Machine-learning estimates, not calculations

compound & theory & remark & work of separation [J m-2] \\
\hline
R-3m As(0001) on P6/mmm HfB2(0001) & ML-predicted r2SCAN+rVV10 & - & 2.18 \\
Ru (0001) bonded to W-terminated WC (0001) (tungsten carbide type) & ML-predicted r2SCAN+rVV10 & this method has passed no lab check, and failed one on pairs that react & 6.07 \\
V$_2$C (111) grown on HfTe$_2$ (0001) & ML-predicted r2SCAN+rVV10 & - & 1.61 \\
P21/m HfS3(001) on Cmcm InPO4(011) & ML-predicted r2SCAN+rVV10 & - & 0.24 \\